Estimated by a model fitted to DFT

[surrogate r²SCAN+rVV10] F-43m LiZnN(110) on F-43m AlAs(110): ideal work of separation = 1.15 J m⁻²
[surrogate r²SCAN+rVV10] Pm-3m CoAl(111) deposited on I4/mmm Ba2ZnN2(110) (remark: this method failed a lab check: work of separation): ideal work of separation = 2.46 J m⁻²
[surrogate r²SCAN+rVV10] Fm-3m Rh(100) deposited on I4/mcm Nb5Si3(110): ideal work of separation = 5.32 J m⁻²
[surrogate r²SCAN+rVV10] P-6m2 MoP(10-10) deposited on I2_13 Hg3S2Cl2(100) (remark: this method failed a lab check: work of separation): ideal work of separation = 0.99 J m⁻²